compound & method & remark & conduction-band offset ΔE$_c$ (insulator relative to the semiconductor) [eV] \\
\hline
amorphous P0.9B0.1O2.4 on AlGaAs2 & ML-r2SCAN with hybrid band edges & a learned potential made the glass; this method failed a lab check & 3.09 \\
a-Sr$_{0.8}$Hf$_{0.2}$O$_{1.2}$ on an InP substrate & ML-r2SCAN with hybrid band edges & a learned potential made the glass; this method failed a lab check & 2.05 \\
a-Mg$_{0.9}$Er$_{0.1}$S$_{1.05}$ on a GaN substrate & ML-r2SCAN with hybrid band edges & a learned potential made the glass; this method failed a lab check; 4f levels left out & 1.15 \\
a-Mg$_{0.6}$Nb$_{0.4}$O$_{1.16}$P$_{0.29}$ on a GaN substrate & ML-r2SCAN with hybrid band edges & a learned potential made the glass; this method failed a lab check & 1.30 \\